Rough figures, taken from calculations and perturbed at random.

The approximate HSE result for the segregation energy (from the interior of Ge) of Bi in place of Ge or Si at the interface of Ge on Si(110) (1.59×10¹⁴ per cm²) is about 0.0 eV.
[approximate r²SCAN] The segregation energy (from the interior of In0.5Ga0.5P) for H as an interstitial at the interface of In0.5Ga0.5P on GaAs(001) (1.56×10¹⁴ per cm²) is 0.0 eV.
Turning to the Si0.75Ge0.25/Si(110) heterojunction with Cu incorporated interstitially at the interface (0.6×10¹⁴ per cm²) (remark: the alloy is an ordered stand-in), the approximate r²SCAN segregation energy (from the interior of Si) amounts to 0.02 eV.
Result for the Be-on-Al or Be-on-In substitutional defect at the interface of In0.5Al0.5As on (001) InP (0.72×10¹⁴ per cm²), approximate r²SCAN level, segregation energy (from the interior of In0.5Al0.5As): about -0.1 eV.
Result for O in place of As at the interface of Al0.25Ga0.75As on GaAs(001) (1.56×10¹⁴ per cm²), approximate r²SCAN level, segregation energy (from the interior of GaAs): -0.57 eV.
What does approximate r²SCAN give for the segregation energy (from the interior of Ge) of Li as an interstitial at the interface of Ge on Si(110) (1.59×10¹⁴ per cm²)? about 0.0 eV.
Based on approximate r²SCAN, the segregation energy (from the interior of In0.5Ga0.5P) for Be replacing Al, Ga or In at the interface of In0.5Al0.5P grown on (001) In0.5Ga0.5P (1.55×10¹⁴ per cm²) is estimated at 0.02 eV.
Method: approximate r²SCAN; property: segregation energy (from the interior of Si); structure: the GaP/Si(001) heterojunction with Cu incorporated interstitially at the interface (0.84×10¹⁴ per cm²); value: -0.02 eV.
In this work, the segregation energy (from the interior of Ge) for substitutional P on the Ge site at the GaAs/Ge(110) interface (1.46×10¹⁴ per cm²) at the approximate HSE level is -0.13 eV.
Approximate r²SCAN | the Ge/Si(001) heterostructure with an interfacial Ge or Si atom replaced by Ga (0.84×10¹⁴ per cm²) | segregation energy (from the interior of Ge) | 0.09 eV
The approximate r²SCAN functional places the segregation energy (from the interior of In0.5Ga0.5As) for Cu as an interstitial at the interface of In0.5Ga0.5As on InP(001) (0.72×10¹⁴ per cm²) at about -0.1 eV.
The approximate HSE data give the segregation energy (from the interior of Si0.5Ge0.5) for substitutional B on Ge or Si sites at the Si0.5Ge0.5/Si(110) interface (1.19×10¹⁴ per cm²) (remark: the alloy is an ordered stand-in) as 0.12 eV.
The value we adopt for the approximate HSE segregation energy (from the interior of Si0.75Ge0.25) of Se in place of Ge or Si at the interface of Si on Si0.75Ge0.25(001) (1.66×10¹⁴ per cm²) (remark: the alloy is an ordered stand-in) is about -0.05 eV.
In the approximate r²SCAN description of the Ge/Si(110) heterostructure with an interfacial Ge or Si atom replaced by Pb (1.59×10¹⁴ per cm²), the segregation energy (from the interior of Si) is -0.01 eV.
Density functional theory with approximate r²SCAN puts the segregation energy (from the interior of Si0.5Ge0.5) for substitutional Se on Ge or Si sites at the Si0.5Ge0.5/Si(001) interface (1.69×10¹⁴ per cm²) (remark: the alloy is an ordered stand-in) at about -0.1 eV.
